Estimated by a model fitted to DFT

Within ML-estimated r²SCAN+rVV10, P63mc MoN(10-10) on Ibam SiS2(010) (remark: this method failed a lab check: work of separation) is found to have a work of separation (WoS) of 0.32 J/m².
a V₈N(100)/tungsten diselenide (0001) junction was studied in ML-estimated r²SCAN+rVV10 (remark: this method failed a lab check: work of separation), where its work of separation (WoS) equals 1.52 J/m².
a calcium(111)/nickel monosilicide (111) stack was studied in ML-estimated r²SCAN+rVV10 (remark: this method has passed no lab check, and failed one on pairs that react), where its interfacial cleavage energy equals 2.52 J/m².
Within ML-estimated r²SCAN+rVV10, a Pd₂B(010)/potassium zinc fluoride (100) junction (remark: this method failed a lab check: work of separation) is found to have a work of separation (WoS) of 0.84 J/m².
a MgCu₂(111)/Ni₂In₃(011̄1) junction was studied in ML-estimated r²SCAN+rVV10, where its work of separation (WoS) equals 2.38 J/m².
a zirconium disilicide (001)/NbRu(101) junction was studied in ML-estimated r²SCAN+rVV10, where its work of separation (WoS) equals 4.12 J/m².
Within ML-estimated r²SCAN+rVV10, a holmium(101̄0)/ThNi₂(0001) junction is found to have a work of separation (WoS) of 3.69 J/m².
Within ML-estimated r²SCAN+rVV10, a tantalum carbide (100)/lead sulfide (100) junction (remark: this method failed a lab check: work of separation) is found to have a work of separation (WoS) of 0.83 J/m².
Within ML-estimated r²SCAN+rVV10, a nickel germanide (101)/trigonal lanthanum oxide (0001) junction (remark: this method failed a lab check: work of separation) is found to have a work of separation (WoS) of 1.05 J/m².
Within ML-estimated r²SCAN+rVV10, a zirconium monosulfide (001)/rhodium(100) junction is found to have a work of separation (WoS) of 2.74 J/m².
Within ML-estimated r²SCAN+rVV10, a SmRh(110)/aluminum phosphide (110) junction (remark: this method failed a lab check: work of separation) is found to have a work of separation (WoS) of 1.92 J/m².
a V₂GaC(0001)/aluminum phosphate (0001) junction was studied in ML-estimated r²SCAN+rVV10 (remark: this method failed a lab check: work of separation), where its work of separation (WoS) equals 2.42 J/m².
Within ML-estimated r²SCAN+rVV10, a Zr₅Al₃C(0001)/MgCu₂(111) junction is found to have a work of separation (WoS) of 3.45 J/m².
Within ML-estimated r²SCAN+rVV10, a PdHg(110)/holmium(101̄0) junction is found to have a work of separation (WoS) of 2.89 J/m².
an yttrium dihydride (111)/BaAgSb(0001) junction was studied in ML-estimated r²SCAN+rVV10 (remark: this method failed a lab check: work of separation), where its work of separation (WoS) equals 0.34 J/m².
I41/amd Mo2N(100) on P6/mmm YSi2(10-11) was studied in ML-estimated r²SCAN+rVV10, where its work of separation (WoS) equals 2.28 J/m².